Machine-learning estimates, not calculations

## SiC, Cu_C–V_C pair in charge state +1, 3C
ML-estimated r2SCAN results
migration energy: 4.88 eV